ML estimates for real and hypothetical materials (not first-principles results).

ML-r2SCAN+rVV10 with HSE06 band edges run on Fd-3m Bi2Ir2O7(111) on P42/mnm TiO2(110) (remark: this method failed a lab check) finished: n-type SBH = 0.61 eV
ML-r2SCAN+rVV10 with HSE06 band edges run on Ti5Al2C3(0001) (R-3m)/Ba2ZrO4(001) (I4/mmm) stack (remark: this method failed a lab check) finished: n-type SBH = 0.16 eV
ML-r2SCAN+rVV10 with HSE06 band edges run on Fm-3m YP(100) on P-4m2 AlInP2(001) [zincblende (100)], fit 2 (remark: this method failed a lab check) finished: n-type SBH = 1.70 eV
ML-r2SCAN+rVV10 with HSE06 band edges run on CoPt(001) (P4/mmm)/Ag2O3(010) (Fdd2) stack (remark: this method failed a lab check) finished: n-type SBH = 0.31 eV
ML-r2SCAN+rVV10 with HSE06 band edges run on V(110) (Im-3m)/CaO(100) (Fm-3m) stack (remark: this method failed a lab check) finished: n-type SBH = 1.01 eV
ML-r2SCAN+rVV10 with HSE06 band edges run on IrSi(011) (Pnma)/BN(110) (F-43m) stack (remark: this method failed a lab check) finished: n-type SBH = 2.85 eV
ML-r2SCAN+rVV10 with HSE06 band edges run on Fm-3m Co(111) on Pnma Mg2SiO4(100) (remark: this method failed a lab check) finished: n-type SBH = 3.31 eV
ML-r2SCAN+rVV10 with HSE06 band edges run on MnAs(10-10) (P6_3/mmc)/ScAl3N4(010) (Cm) [wurtzite (11-20)] stack (remark: this method failed a lab check) finished: n-type SBH = 2.33 eV
ML-r2SCAN+rVV10 with HSE06 band edges run on FeCo(110) (Pm-3m)/InP(110) (F-43m) stack (remark: this method failed a lab check) finished: n-type SBH = 0.08 eV
ML-r2SCAN+rVV10 with HSE06 band edges run on Pm-3m YPt3(111) on P-3m1 BaMg2Bi2(0001) (remark: this method failed a lab check) finished: n-type SBH = 0.45 eV
ML-r2SCAN+rVV10 with HSE06 band edges run on Bi2Ir2O7(110) (Fd-3m)/Mg2Ge(110) (Fm-3m) stack (remark: this method failed a lab check) finished: n-type SBH = 0.24 eV
ML-r2SCAN+rVV10 with HSE06 band edges run on Al(111) (Fm-3m)/MoO3(100) (Pnma) stack (remark: this method failed a lab check) finished: n-type SBH = 0.23 eV
ML-r2SCAN+rVV10 with HSE06 band edges run on Th(100) (Fm-3m)/InGaO3(0001) (P6_3/mmc) stack (remark: this method failed a lab check) finished: n-type SBH = -0.41 eV
ML-r2SCAN+rVV10 with HSE06 band edges run on VN(100) (Fm-3m)/AlP(111)B (F-43m) stack, fit 2 (remark: this method failed a lab check) finished: n-type SBH = 0.95 eV
ML-r2SCAN+rVV10 with HSE06 band edges run on AuSn4(001) (Ccce)/SnO2(101) (P4_2/mnm) stack, fit 3 (remark: this method failed a lab check) finished: n-type SBH = -0.15 eV
ML-r2SCAN+rVV10 with HSE06 band edges run on PtCoO2(01-12) (R-3m)/BaNiO3(10-10) (P6_3/mmc) stack (remark: this method failed a lab check) finished: n-type SBH = 0.93 eV
ML-r2SCAN+rVV10 with HSE06 band edges run on Zr3Al3C5(0001) (P6_3/mmc)/Sr3SiO5(110) (P4/ncc) stack (remark: this method failed a lab check) finished: n-type SBH = 2.15 eV
ML-r2SCAN+rVV10 with HSE06 band edges run on Ir(111) (Fm-3m)/K2PdCl4(100) (P4/mmm) stack (remark: this method failed a lab check) finished: n-type SBH = 1.71 eV
ML-r2SCAN+rVV10 with HSE06 band edges run on P-6m2 MoC(10-11) on P63/mmc BaAgP(10-12) (remark: this method failed a lab check) finished: n-type SBH = 0.37 eV
ML-r2SCAN+rVV10 with HSE06 band edges run on I4/mmm MoSi2(001) on I-42m Cu2CdGeTe4(110) (remark: this method failed a lab check) finished: n-type SBH = 0.20 eV
ML-r2SCAN+rVV10 with HSE06 band edges run on TiSi2(010) (Cmcm)/RbAgO(101) (I4/mmm) stack (remark: this method failed a lab check) finished: n-type SBH = 0.64 eV
ML-r2SCAN+rVV10 with HSE06 band edges run on Co(0001) (P6_3/mmc)/InGaO3(10-10) (P6_3/mmc) stack (remark: this method failed a lab check) finished: n-type SBH = 0.44 eV
ML-r2SCAN+rVV10 with HSE06 band edges run on Al(100) (Fm-3m)/CoAl2O4(110) (Fd-3m) stack (remark: this method failed a lab check) finished: n-type SBH = 2.46 eV
ML-r2SCAN+rVV10 with HSE06 band edges run on Cu3Al(100) (Pmmn)/CaO2(001) (I4/mmm) stack (remark: this method failed a lab check) finished: n-type SBH = 3.36 eV